Values estimated by a neural network (not first-principles results):

ML-r2SCAN+rVV10 predicts that LiPa$_{2}$S$_{6}$(11$\bar{2}$0) (space group #147) has a workfunction of 5.4 eV.

ML-DFT-r2SCAN predicts that LaCo$_{2}$Al(10$\bar{1}$7) (space group #166) has a workfunction of 3.3 eV.

ML-DFT-r2SCAN gives LaPtSc$_{2}$(101) (space group #71) a workfunction of 2.8 eV.

ML-DFT-r2SCAN predicts that SrGa$_{2}$Sn$_{2}$(310) (space group #12) has a workfunction of 3.9 eV.